1. interface between Pd (111) and orthorhombic perovskite-structured CaZrO3 (001): ML-r2SCAN+rVV10 with HSE06 band edges Schottky barrier height for electrons 2.52 eV
2. interface between Bi (0001) and pseudobrookite-structured Ta3N5 (011): ML-r2SCAN+rVV10 with HSE06 band edges Schottky barrier height for electrons 0.05 eV
3. interface between AgMg (110) and M′-fergusonite-structured YTaO4 (010): ML-r2SCAN+rVV10 with HSE06 band edges Schottky barrier height for electrons 0.76 eV
4. interface between CuAu (101) and bixbyite-structured Sc2O3 (110): ML-r2SCAN+rVV10 with HSE06 band edges Schottky barrier height for electrons 2.69 eV
5. interface between Bi (0001) and ilmenite-structured ZnTiO3 (0001): ML-r2SCAN+rVV10 with HSE06 band edges Schottky barrier height for electrons 2.25 eV
6. Ga(010) on MgO(110) (rock salt structure): ML-r2SCAN+rVV10 with HSE06 band edges Schottky barrier height for electrons 2.72 eV
7. Pt(001) on La2SiO5(−101) (X1 oxyorthosilicate structure): ML-r2SCAN+rVV10 with HSE06 band edges Schottky barrier height for electrons 3.66 eV
8. Mo(110) on WO3(001) (monoclinic tungsten trioxide structure): ML-r2SCAN+rVV10 with HSE06 band edges Schottky barrier height for electrons 0.07 eV